# Neural-network predictions (not calculations)

[ML-r2SCAN meta-GGA] hexagonal Rh2Al (P-62m): minimum unscreened ħω_p over polarizations = 2.92 eV
[ML-r2SCAN meta-GGA] trigonal FeAuIr (P3m1): minimum unscreened ħω_p over polarizations = 3.39 eV
[ML-r2SCAN meta-GGA] orthorhombic MgPd6Cu5 (Immm): minimum unscreened ħω_p over polarizations = 5.23 eV
[ML-r2SCAN meta-GGA] rhombohedral La2Cu5Zn12 (R-3m): minimum unscreened ħω_p over polarizations = 3.85 eV
[ML-r2SCAN meta-GGA] orthorhombic Y6RuIn2 (Pmm2): minimum unscreened ħω_p over polarizations = 1.39 eV
[ML-r2SCAN meta-GGA] rhombohedral La10Al3Cu2B3 (R3m): minimum unscreened ħω_p over polarizations = 1.51 eV
[ML-r2SCAN meta-GGA] monoclinic SrPtAuSb2 (P2_1/m): minimum unscreened ħω_p over polarizations = 3.00 eV
[ML-r2SCAN meta-GGA] hexagonal Hf3Co2Ga3 (P-62m): minimum unscreened ħω_p over polarizations = 2.59 eV
[ML-r2SCAN meta-GGA] HfSi2Mo4 (Immm): minimum unscreened ħω_p over polarizations = 3.47 eV
[ML-r2SCAN meta-GGA] tetragonal La3Ti8Nb2Ru7 (P4/mmm): minimum unscreened ħω_p over polarizations = 1.81 eV
[ML-r2SCAN meta-GGA] SrAu5Cd (I-4m2): minimum unscreened ħω_p over polarizations = 4.49 eV
[ML-r2SCAN meta-GGA] tetragonal YNi2In2C (P4/mmm): minimum unscreened ħω_p over polarizations = 3.99 eV